Approximate values: calculated results with some random noise added.

In approximate PBE0, the transition level above valence band (+1/0) associated with Li on Ga's site in beta-Ga2O3 (C2/m) is 1.66 eV.
In this work, the segregation energy (from the interior of Si0.75Ge0.25) for boron occupying Ge or Si lattice sites at the interface of Si0.75Ge0.25 on (110)-oriented silicon (1.19 x 10^14 cm^-2) (remark: the alloy is an ordered stand-in) at the approximate r²SCAN level is 0.01 eV.
Within approximate HSE06, the transition level below conduction band (-2/-3) for Ga substituting for Mg complexed with B substituting for Mg (Ga_Mg–B_Mg) in rock-salt MgO (remark: B_Mg–Ga_Mg(-2) has rearranged away from the named sites; B_Mg–Ga_Mg(-3) has rearranged away from the named sites; the host may rearrange around B_Mg–Ga_Mg(-3); some electrons of B_Mg–Ga_Mg(-3) may be the host's own) comes to -0.51 eV.
For reference, the approximate r²SCAN (Ansatz, on VASP's structure, k points: 4) segregation energy from the bulk for a-Mo0.33Si0.67/Si (contact sample 1, dopant: As_Si, plane 4, site 1, NN: 4 Si) is about -0.21 eV.
